ML-HSE06 gives amorphous Sb47Ta32La21 oxide (remark: a learned potential made the glass) an estimated E_g (with band tails) of 4.27 eV.
ML-r²SCAN predicts that a-SiScON (33.9 at.% Si, 3 at.% Sc, 44.8 at.% O and 18.3 at.% N) (remark: a learned potential made the glass) has an estimated E_g (with band tails) of 3.31 eV.
ML-HSE06 gives amorphous aluminum scandium lanthanum tantalum oxide (Sc/(Al+Sc+La+Ta) = 0.26, La/(Al+Sc+La+Ta) = 0.21, Ta/(Al+Sc+La+Ta) = 0.09) (remark: a learned potential made the glass) an estimated E_g (with band tails) of 5.28 eV.
ML-HSE06 gives a-SiMgTiON (18.1 at.% Si, 10.6 at.% Mg, 10.6 at.% Ti, 45.4 at.% O and 15.1 at.% N) (remark: a learned potential made the glass) an estimated E_g (with band tails) of 3.31 eV.
ML-HSE06 gives Ga–Ge–Sb metallic glass (67 at.% Ga, 27 at.% Ge and 6 at.% Sb) (remark: a learned potential made the glass) an estimated band gap excluding tail states of 1.72 eV.
ML-r²SCAN predicts that amorphous aluminum lanthanum tantalum oxide (La/(Al+La+Ta) = 0.27, Ta/(Al+La+Ta) = 0.1) (remark: a learned potential made the glass) has an estimated E_g (with band tails) of 4.16 eV.
ML-HSE06 predicts that amorphous As33S67 (remark: a learned potential made the glass) has an estimated band gap excluding tail states of 2.77 eV.
ML-r²SCAN predicts that a-SiYAlTiON (18.5 at.% Si, 9.5 at.% Y, 9.1 at.% Al, 2.4 at.% Ti, 42.4 at.% O and 18.2 at.% N) (remark: a learned potential made the glass) has an estimated E_g (with band tails) of 2.67 eV.
ML-r²SCAN+D3 predicts that a-As–Se (42 at.% As and 58 at.% Se) (remark: a learned potential made the glass) has an estimated band gap excluding tail states of 1.68 eV.
ML-HSE06 gives a-Ge–Si–As–Te–Se (21 at.% Ge, 26 at.% Si, 12 at.% As, 9 at.% Te and 32 at.% Se) (remark: a learned potential made the glass) an estimated band gap excluding tail states of 1.83 eV.
ML-r²SCAN gives amorphous Sb54Mg41Ti5 oxide (remark: a learned potential made the glass) an estimated E_g (with band tails) of 2.85 eV.
ML-r²SCAN predicts that a-SiTiON (32.1 at.% Si, 4 at.% Ti, 47.3 at.% O and 16.6 at.% N) (remark: a learned potential made the glass) has an estimated E_g (with band tails) of 2.12 eV.